Properties predicted by machine learning for materials that may not exist.

When the (0001) surface of AcHfN2 (space group R-3m) is calculated with ML-BEEF-vdW, on RPBE's structures, the adsorption energy of CO by BEEF-vdW is -1.38 eV.

We ran an ML model of the study of adsorption in HSE06 (starting from r2SCAN's structures) on a rhombohedral ordered GaP0.5As0.5(10-14) slab (space group R-3c) and found that its adsorption energy of H by HSE06 is 0.16 eV.

When a hexagonal NiZnO3(10-10) slab (space group P6_3/mmc) is calculated with an ML model of the study of adsorption in HSE06+D4 (starting from r2SCAN's structures), the adsorption energy of Cl by HSE06+D4 is 0.41 eV.

We ran ML-RPBE on a hexagonal AuCr7AlZr4N3(11-20) slab (space group P-6m2) and found that its adsorption energy of H by RPBE is -0.86 eV.